Machine-learning estimates for real and hypothetical materials (not calculations)

We ran ML-r²SCAN with HSE06 band edges on Ga$_\text{K}$ in Ga3 K1 P4 Zn1 (space group R3m, No. 160) (remark: further charges may be stable) and found that its acceptor ionization energy (0/-) is 1.15 eV.
When Ba$_\text{Cs}$ in Cs1 S2 Sm1 (space group P6$_{3}$/mmc, No. 194) is calculated with ML-DD-RSH-CAM (remark: further charges may be stable; 4f levels left out), the acceptor ionization energy (0/-) is 3.96 eV.